Surrogate-model predictions

ML-predicted HSE06 predicts that a B substitutional on C neighboring Cl in an interstitial position in 4H-SiC (space group P63mc) (remark: shallow levels aren't counted) has a charge-state transition level (2+/1+) referenced to the VBM of 0.26 eV. estimated HSE06 gives a Li substitutional on Hf neighboring a Zr substitutional on Hf in ferroelectric orthorhombic HfO2 (remark: shallow levels aren't counted) a charge-state transition level (0/1−) referenced to the VBM of 1.17 eV. ML-predicted HSE06 gives a Fe substitutional on Al neighboring a N substitutional on O in corundum (Al2O3) (remark: shallow levels aren't counted) a charge-state transition level (2−/3−) referenced to the VBM of 8.08 eV. ML-estimated HSE06 predicts that a F substitutional on O neighboring a S substitutional on O in alpha-quartz SiO2 (space group P3221) (remark: shallow levels aren't counted) has a charge-state transition level (1+/1−) referenced to the VBM of 5.11 eV. estimated HSE06 predicts that C on Ga's site next to Li on Ga's site in β-Ga2O3 (space group C2/m) (remark: shallow levels aren't counted) has a charge-state transition level (2+/1+) referenced to the VBM of 0.8 eV. ML-estimated HSE06 predicts that Ga on Si's site next to Hf on Si's site in beta-Si3N4 (space group P63/m) (remark: shallow levels aren't counted) has a charge-state transition level (1−/2−) referenced to the VBM of 5.26 eV.